Properties predicted by machine learning for materials that may not exist (not first-principles results).

Compound & Functional & Remark & Result \\
\hline
tetragonal Ag2BaGeS4(001) deposited on tetragonal BaS3(100), fit 2 & ML-r2SCAN+rVV10 with HSE06 band edges & - & Ev(Ag2BaGeS4) - Ev(BaS3) 0.70 eV \\
hexagonal K3Bi(10-10) deposited on tetragonal Ba2ZnN2(001) & ML-r2SCAN+rVV10 with HSE06 band edges & - & Ev(K3Bi) - Ev(Ba2ZnN2) 0.16 eV \\
Pm-3m KZnF3(100) on P42/mnm SnO2(101) & ML-r2SCAN+rVV10 with HSE06 band edges & - & Ev(KZnF3) - Ev(SnO2) -0.89 eV \\
C54 RuAl2(001) deposited on hexagonal GaN(10-10) & ML-r2SCAN+rVV10 with HSE06 band edges & - & Ev(RuAl2) - Ev(GaN) 2.40 eV \\
Fm-3m CaO(100) on Amm2 BaTiO3(100) & ML-r2SCAN+rVV10 with HSE06 band edges & - & Ev(CaO) - Ev(BaTiO3) 0.30 eV \\
P4/nmm PrOI(001) on P-3m1 Ge2Sb2Te5(0001) & ML-r2SCAN+rVV10 with HSE06 band edges & 4f levels left out & Ev(PrOI) - Ev(Ge2Sb2Te5) -2.25 eV \\
t-ZrO2(001) deposited on cubic CaO(100) & ML-r2SCAN+rVV10 with HSE06 band edges & - & Ev(ZrO2) - Ev(CaO) -1.94 eV \\
InSe(0001) (P6_3/mmc) deposited on InSe(0001) (P-6m2) & ML-r2SCAN+rVV10 with HSE06 band edges & - & Ev(film) - Ev(substrate) 0.00 eV \\